Estimates for ideal, clean interfaces

Pm-3m CsCl(100) on C2/c BiVO4(010) by ML-estimated r2SCAN+rVV10 => ideal work of separation (W_sep) 0.2 J/m²
tetragonal W₅Si₃(100)/hexagonal LiPd(0001) interface by ML-estimated r2SCAN+rVV10 => ideal work of separation (W_sep) 3.1 J/m²